1. Sc2Co5SiGe2 (P4/mbm): ML-r2SCAN cohesive energy 4.91 eV/atom